# Output of a DFT surrogate (not simulated directly)

ML-r2SCAN+U+rVV10 run on MnCs2Cl6 in Fm-3m finished: electron effective mass = 2.01 m0
ML-r2SCAN meta-GGA run on Ga4LiK3O8 in P2_1 finished: average lattice thermal conductivity κ_L at 300 K without isotope scattering (Boltzmann transport equation, r2SCAN) = 1.66 W m-1 K-1
an ML model of a dielectric-dependent hybrid+SOC run on β-Al0.75In0.5Ga0.75O3/β-AlIn0.5Ga0.5O3 heterojunction grown on β-Al1.5Ga0.5O3(001) (remark: this method failed a lab check) finished: valence-band edge of the first layer above that of the second layer = 0.07 eV
ML-r2SCAN meta-GGA run on Pt3RuO8 in Immm, paired Pt-on-Ru and Ru-on-Pt antisites, charge: 0 finished: energy cost of swapping two nearby atoms = 0.01 eV
ML-r2SCAN+rVV10 with HSE06 band edges run on monolayer WSe2 on RuO2(110) (remark: this method failed a lab check) finished: Φ_Bn = 1.63 eV
ML-HSE06+SOC run on In0.125Ga0.875As0.8125P0.1875/GaAs0.1875Sb0.8125 on GaAs(001) (remark: this method failed a lab check) finished: conduction-band edge of the second layer above that of the first layer = 0.22 eV
ML-HSE06+SOC run on AlAs0.125Sb0.875/In0.25Al0.75As0.1875Sb0.8125 on GaSb(001) (remark: this method failed a lab check) finished: conduction-band edge of the second layer above that of the first layer = 0.04 eV
ML-r2SCAN meta-GGA run on KCu2S3 in P-3m1, Cu and K on each other's sites, charge: 0 finished: energy cost of swapping two nearby atoms = 2.23 eV
ML-r2SCAN meta-GGA run on Li3NbTi4(112) surface in I4/mmm finished: vacuum work function = 3.31 eV
ML-r2SCAN meta-GGA run on ZrTiVAs3 in I213, (321) surface finished: specific surface energy = 1.34 J/m^2
ML-r2SCAN meta-GGA run on crystalline Ta3TiN4 on amorphous SiO2 (remark: a learned potential made the glass; this method failed a lab check) finished: effective work function of the metal on the dielectric = 4.97 eV
ML-HSE06+D3 run on (CH3OH)C5·2H2O in P2_1/c finished: predicted band gap E_g = 5.50 eV
ML-HSE06+SOC run on In0.375Al0.625As0.75P0.25/InP on GaAs(001) (remark: this method failed a lab check) finished: valence-band edge of the first layer above that of the second layer = -0.01 eV
ML-evGW0 run on Mo2ZnMnMg3O11 in P-1 finished: predicted band gap E_g = 2.52 eV
ML-r2SCAN meta-GGA run on Bi2MgO6(0001) surface in P-31m finished: specific surface energy = 0.62 J/m^2
ML-r2SCAN with hybrid band edges run on amorphous Y0.6Al0.4O1.5/single-layer MoSe2 heterojunction (remark: a learned potential made the glass; this method failed a lab check) finished: electron tunneling barrier = 2.77 eV
ML-r2SCAN meta-GGA run on iridium (Ir) in Fm-3m, isolated Ba impurity finished: solution enthalpy referenced to the pure solute element = 5.51 eV
ML-HSE06 hybrid DFT run on BaNa2Tm2US14 in C2/m, Sb on U's site (remark: further charges may be stable; 4f levels left out) finished: (+/0) CTL above the VBM = 0.82 eV
ML-r2SCAN+rVV10 run on magnesium oxide (MgO) in Pmn2_1, (120) face finished: specific surface energy = 1.72 J/m^2
ML-r2SCAN meta-GGA run on Cu5Pd2Mn(110) surface in Pbam finished: vacuum work function = 4.42 eV
ML-r2SCAN+rVV10 with HSE06 band edges run on Zn(10-10)/single-layer PdSe2 junction (remark: this method failed a lab check) finished: Φ_Bn = 0.78 eV
ML-r2SCAN+rVV10 run on NpAl2TlSe2Cl9 in C2/c finished: hole effective mass m_h* = 9.9 m0
ML-r2SCAN meta-GGA run on YOF in P4/nmm, F and O on each other's sites, charge: 0 finished: energy cost of swapping two nearby atoms = 0.37 eV
ML-r2SCAN+rVV10 run on Y(0001)/KBr(001) (remark: this method failed a lab check) finished: work of separation = 0.41 J/m^2